BaRhSi in P4/nmm, tetragonal, (001)-oriented surface / ML-r2SCAN+rVV10 / E_vac − EF 2.58 eV
glassy (Ta2O5)0.69(Y2O3)0.23(Lu2O3)0.08 / ML-r2SCAN with HSE06's shift (remark: a learned potential made the glass; this method failed a lab check) / estimated Tauc bandgap Eg 4.81 eV
Hg2NiMoO6 in P21/c, monoclinic / ML-r2SCAN+U / ΔHf -1.21 eV per atom
Ge/Al0.25Ga0.75As0.875P0.125 heterostructure, coherently strained to (001)-oriented Si0.75Ge0.25 / ML-HSE06 with spin–orbit coupling (remark: this method failed a lab check) / CBM of the second layer relative to the first layer 0.07 eV
amorphous Ta80Ge15Co5 oxide / ML-r2SCAN+rVV10 (remark: a learned potential made the glass) / ρ 6.97 g cm⁻³
InGaP2 with an a-Al0.8Ge0.2O1.16N0.29 overlayer / ML-r2SCAN with hybrid band edges (remark: a learned potential made the glass; this method failed a lab check) / CBM of the insulator relative to the semiconductor 1.57 eV
Rb3CrF7 in P4/mbm, tetragonal / ML-HSE06 / estimated electronic band gap 2.73 eV
glassy As34Sb9Te57 / an ML model of a learned potential / ρ 5.58 g cm⁻³
MgV8(IO4)12 in P1, triclinic / ML-r2SCAN+U / estimated electronic band gap 1.42 eV
SnCl2 in Pnma, Cl migration by the interstitial mechanism, charge: -1, path: the easiest / ML-HSE06 on a learned potential's paths / activation barrier for hopping 0.13 eV
TiRuMoCo in F-43m, cubic / ML-r2SCAN / shear modulus G 80 GPa
Te in Im-3m, cubic, dilute Rh impurity / ML-r2SCAN / dissolution energy from the elemental solute -0.93 eV
ScSbS in P213, cubic / ML-r2SCAN (remark: without LO-TO splitting) / ω_max(Γ) 291 1/cm
SrLa7Sc2Rh10 in P4/mmm, tetragonal / ML-r2SCAN / ΔHf -0.72 eV per atom
Ca2Ge2Te3 in Ccce, orthorhombic / ML-r2SCAN+rVV10 / shear modulus G 20.9 GPa
MnZn4Ni3IrRu3 in Cmc21, orthorhombic / ML-r2SCAN / compression modulus 198 GPa
Sb(0001) on WO2(111) (tugarinovite type) / ML-r2SCAN+rVV10 (remark: this method failed a lab check) / work of separation (WoS) 0.68 J/m^2
In0.9375Al0.0625As0.9375Sb0.0625/GaP1−xSbx (x = 0.5) heterostructure, coherently strained to (001)-oriented AlAs0.1875P0.8125 / ML-HSE06 with spin–orbit coupling (remark: this method failed a lab check) / VBM of the first layer relative to the second layer 0.00 eV
AlTiN2 in R3m, rhombohedral, (11-20)-oriented surface / ML-PBEsol / E_vac − EF 3.38 eV
Ba2IrAl2 in R-3m, rhombohedral / ML-r2SCAN / shear modulus G 11.7 GPa
Cr4Al in I4/m / ML-r2SCAN+rVV10 / shear modulus G 122 GPa
Zr3Nb6GaMo6 in P4/mmm, tetragonal, (111)-oriented surface / ML-r2SCAN / surface energy γ 2.43 J/m^2
Ba0.5Pb0.5Hf0.25Sn0.75O3/KTaxSb1−xO3 (x = 0.5) heterostructure, coherently strained to (001)-oriented GdScO3 / an ML model of a dielectric-dependent hybrid with spin–orbit coupling (remark: this method failed a lab check) / CBM of the second layer relative to the first layer 0.20 eV
Ba2ScSe4O2 in P1 / ML-r2SCAN+rVV10 / mh 1.10 m₀